Estimates for ideal, clean interfaces

According to estimated r2SCAN+rVV10, the Ta5B6(010)/Pd2B(010) interface has a work of separation of 3.19 J/m².

According to estimated r2SCAN+rVV10, Pm-3m FeCo(110) on I41/amd YSi2(101) has a work of separation of 3.62 J/m².

At the estimated r2SCAN+rVV10 level, the interface between Sb(0001) and FeB-structured TiB(210) (remark: this method has passed no lab check, and failed one on pairs that react) shows a work of separation of 1.89 J/m².

According to estimated r2SCAN+rVV10, the V3Ge(110)/HfIr3(100) interface has a work of separation of 6.48 J/m².

According to estimated r2SCAN+rVV10, the hexagonal Co(0001)/W2B(211) interface has a work of separation of 5.13 J/m².

At the estimated r2SCAN+rVV10 level, the NdCd(111)/Bi(0001) interface shows a work of separation of 1.65 J/m².

According to estimated r2SCAN+rVV10, the Pt(110)/NaErS2(10-14) interface (remark: this method failed a lab check: work of separation) has a work of separation of 2.01 J/m².

At the estimated r2SCAN+rVV10 level, Au(001) on KTaO3(110) (cubic perovskite structure) (remark: this method failed a lab check: a work of adhesion's change between two substrates) shows a work of separation of 0.64 J/m².

According to estimated r2SCAN+rVV10, the K2SO4(100)/Mg2GeO4(111) interface has a work of separation of 1.38 J/m².

According to estimated r2SCAN+rVV10, the TaRu(101)/RuB2(100) interface has a work of separation of 5.06 J/m².

At the estimated r2SCAN+rVV10 level, P4mm BaTiO3(210) on Pnnm CaCl2(110) shows a work of separation of 0.96 J/m².

At the estimated r2SCAN+rVV10 level, the Hf3Te2(001)/Sb(0001) interface shows a work of separation of 0.33 J/m².

According to estimated r2SCAN+rVV10, the CoSi2(110)/CaTe(100) interface (remark: this method failed a lab check: work of separation) has a work of separation of 0.85 J/m².

At the estimated r2SCAN+rVV10 level, P6/mmm HfB2(0001) on F-43m SiC(111)A (remark: this method failed a lab check: work of separation) shows a work of separation of 5.33 J/m².

At the estimated r2SCAN+rVV10 level, the Y2C(10-14)/tetragonal HfO2(001) interface (remark: this method failed a lab check: work of separation) shows a work of separation of 1.96 J/m².

According to estimated r2SCAN+rVV10, the TaS3(10-1)/ZrB2(11-20) interface has a work of separation of 1.24 J/m².

According to estimated r2SCAN+rVV10, the In(101)/HfRu(110) interface has a work of separation of 2.65 J/m².

According to estimated r2SCAN+rVV10, the ThTe(100)/Ag3PO4(100) interface (remark: this method failed a lab check: work of separation) has a work of separation of 3.77 J/m².

According to estimated r2SCAN+rVV10, the NaI(100)/GaSb(110) interface has a work of separation of 0.18 J/m².

At the estimated r2SCAN+rVV10 level, the HfH2(101)/PaAs(100) interface shows a work of separation of 1.81 J/m².

According to estimated r2SCAN+rVV10, the TiSi2(001) [Cmcm]/Mg(0001) interface has a work of separation of 1.79 J/m².

At the estimated r2SCAN+rVV10 level, the Au(111)/TiGe2(111) interface shows a work of separation of 1.62 J/m².

At the estimated r2SCAN+rVV10 level, the ZrB12(100)/TiAl3(001) interface shows a work of separation of 4.3 J/m².

At the estimated r2SCAN+rVV10 level, the TiB2(10-11)/rhombohedral CuAlO2(01-12) interface (remark: this method failed a lab check: work of separation) shows a work of separation of 1.36 J/m².